# Properties predicted by machine learning for real and hypothetical materials

Formula	Symmetry	Theory	Remark	Result
AgTi₂SiSe₆	C2/m, No. 12	ML-r2SCAN	-	bulk modulus B_0 30 GPa
PbTiO3/Sr0.5Ca0.5Hf0.25Sn0.75O3 on SrTiO3(001)	-	an ML model of a dielectric-dependent hybrid with spin–orbit coupling	this method failed a lab check	conduction band offset of Sr₀.₅Ca₀.₅Hf₀.₂₅Sn₀.₇₅O₃ with respect to PbTiO₃ 1.6 eV
Cl₂O₅	P2₁/c, No. 14	ML-r2SCAN	-	low-frequency dielectric constant 7
HgPtTe₂Cl₂	P3₁21, No. 152	ML-r2SCAN+rVV10	-	m_h* 1.1 mₑ
Fe₂Mn₂O₅	Pbam, No. 55	ML-HSE06, on the structure from r2SCAN	-	high-frequency dielectric constant 5.4
amorphous Ga0.9Mg0.1O1.45 on monolayer WS2	-	ML-r2SCAN with hybrid band edges	a learned potential made the glass; this method failed a lab check	conduction band offset of Ga₀.₉Mg₀.₁O₁.₄₅ with respect to WS₂ 0.0 eV
Mo₃TeO₈	P1, No. 1	ML-r2SCAN	-	G-modulus 35 GPa
In₂ZrS₅	P-3m1, No. 164	ML-r2SCAN+rVV10	without LO-TO splitting	ω_max(Γ) 352 cm^-1
CsLuSe₂	P6₃/mmc, No. 194	ML-r2SCAN	-	isotropic average of the lattice thermal conductivity tensor at 300 K without isotopic disorder (phonon Boltzmann equation, r2SCAN meta-GGA) 2.9 W/m-K
tetragonal CoPt(001)/tetragonal Hf₃Ge(100)	-	ML-r2SCAN+rVV10	this method failed a lab check	W_sep 4.9 J m-2
amorphous Te₄₇Ge₂₃As₁₅Si₈Se₇	-	ML-HSE06	a learned potential made the glass	estimated E_gap (excl. tail states) 1.4 eV
interface of PbHfO₃ with KTaO₃, pseudomorphic on La₀.₅Bi₀.₅In₀.₅Y₀.₅O₃(001)	-	an ML model of a dielectric-dependent hybrid with spin–orbit coupling	this method failed a lab check	valence band offset of PbHfO₃ with respect to KTaO₃ 0.6 eV
amorphous Si₀.₈Mg₀.₁₄Y₀.₀₆O₁.₅₂N₀.₂₁	-	ML-r2SCAN	a learned potential made the glass	estimated band gap including tail states 3.9 eV
Mg2Ir5H3	I4/mmm	ML-r2SCAN	-	formation enthalpy -0.2 eV per atom
amorphous Hf₀.₇₁Si₀.₁₇Al₀.₁₂O₁.₂₃N₀.₄₈	-	ML-r2SCAN with HSE06's shift	a learned potential made the glass; this method failed a lab check	estimated optical band gap E_g from the Tauc plot 4.0 eV
amorphous Sc₀.₈Sn₀.₂O₁.₆/Si	-	ML-r2SCAN with hybrid band edges	a learned potential made the glass; this method failed a lab check	conduction band offset of Sc₀.₈Sn₀.₂O₁.₆ with respect to Si 1.0 eV
Ni with F in solid solution (500 K)	-	ML-r2SCAN	-	grain-boundary segregation free energy ΔG_seg -1.5 eV
interface of BaTiO₃ with NaTaO₃, pseudomorphic on SrTiO₃(001)	-	an ML model of a dielectric-dependent hybrid with spin–orbit coupling	this method failed a lab check	valence band offset of BaTiO₃ with respect to NaTaO₃ 0.7 eV
NbB(111)–Bi(0001) interface	-	ML-r2SCAN+rVV10	this method failed a lab check	W_sep 1.3 J m-2
(NO)₂(S₂O₇)	C2/c, No. 15	ML-r2SCAN+rVV10	-	m_h* 9 mₑ
Li₅YZn₆	Imma, No. 74	ML-r2SCAN	-	G-modulus 28 GPa
Sr₇ZrN₆	Pbcn, No. 60	ML-r2SCAN	-	low-frequency dielectric constant 19
La₃CrSn₃O₁₂	Pm, No. 6	ML-r2SCAN+U	-	formation enthalpy -2.8 eV per atom
VZn2Fe2Cu6Sn2P3	P4/mmm	ML-r2SCAN+rVV10	-	G-modulus 53 GPa
Al5Fe30Co3Ni2	Cmcm	ML-r2SCAN	-	estimated electronic band gap 0.0 eV
rhombohedral NaLuS₂(10-14) on top of tetragonal Ga₂AsP(100) [zincblende (110)]	-	ML-r2SCAN+rVV10 with HSE06 band edges	-	valence band offset of NaLuS₂ with respect to Ga₂AsP -1.6 eV
cubic LaCd(110)/orthorhombic ZnSb(001)	-	ML-r2SCAN+rVV10	this method failed a lab check	W_sep 1.6 J m-2
ScAlAgGa	F-43m	ML-r2SCAN	-	unscreened plasma frequency 5.2 eV
InMnF6	R-3	ML-r2SCAN	without LO-TO splitting	ω_max(Γ) 608 cm^-1
film of monoclinic Nb₂Se(001) on tetragonal CdSnAs₂(110)	-	ML-r2SCAN+rVV10 with HSE06 band edges	this method failed a lab check	electron Schottky barrier -0.2 eV
interface of In₀.₃₇₅Ga₀.₆₂₅As₀.₈₁₂₅Sb₀.₁₈₇₅ with InAlAs (75% In), pseudomorphic on InAs₀.₃₇₅P₀.₆₂₅(001)	-	ML-HSE06 with spin–orbit coupling	this method failed a lab check	conduction band offset of In₀.₇₅Al₀.₂₅As with respect to In₀.₃₇₅Ga₀.₆₂₅As₀.₈₁₂₅Sb₀.₁₈₇₅ 0.1 eV
NaCa₃MgFeSi₄O₁₄	P1, No. 1	ML-HSE06, on the structure from r2SCAN+U	-	high-frequency dielectric constant 2.8